Values estimated by a neural network (not first-principles results):

body-centered cubic Na(100) on top of trigonal Mg3Sb2(0001) by ML-r2SCAN+rVV10 (remark: this method failed a lab check) -> work of separation per unit area 0.7 J/m²
hexagonal Hf3Al3C5(0001) on top of orthorhombic SrHfO3(010) by ML-r2SCAN+rVV10 (remark: this method failed a lab check) -> work of separation per unit area 2.1 J/m²